Neural-network predictions for real and hypothetical materials:

With ML-DFT (r2SCAN), we obtain for InCo6Al5 (space group P4/mmm) a volume of 12.0 Å³ per atom.
Calculations on LaHfNi2P2 (space group P63/mmc) with ML-DFT (r2SCAN) yield a volume of 16.7 Å³ per atom.